A fitted model's guesses for possibly hypothetical materials (not calculations):

formula & symmetry & functional & largest longitudinal d [pC/N] \\
\hline
AsCdPSn & I2$_1$2$_1$2$_1$ & ML-r2SCAN meta-GGA & 0.9 \\